Estimates from a network trained on simulations for real and hypothetical materials

CuBe2In4 [Pca21] was studied in ML-r²SCAN, where its magnetic moment per atom equals 0.000 Bohr magnetons per atom.
NaCeSeAs [R3m] was studied in ML-r2SCAN+rVV10, where its magnetic moment per atom equals 0.000 Bohr magnetons per atom.
GdSn4 [Cmmm] was studied in ML-r²SCAN, where its magnetic moment per atom equals 0.000 Bohr magnetons per atom.
Ba2GaVN4 [Cmc21] was studied in ML-r²SCAN, where its magnetic moment per atom equals 0.000 Bohr magnetons per atom.
Within ML-r²SCAN, W13Ge3 [I-43m] is found to have a magnetic moment per atom of 0.000 Bohr magnetons per atom.
La2Ta2B4C3 [P3m1] was studied in ML-r²SCAN, where its magnetic moment per atom equals 0.000 Bohr magnetons per atom.
Li3In3SiS4Se4 [P-4] was studied in ML-r2SCAN+rVV10, where its magnetic moment per atom equals 0.000 Bohr magnetons per atom.
Within ML-r²SCAN, In17Mo3TcO35F [P1] is found to have a magnetic moment per atom of 0.058 Bohr magnetons per atom.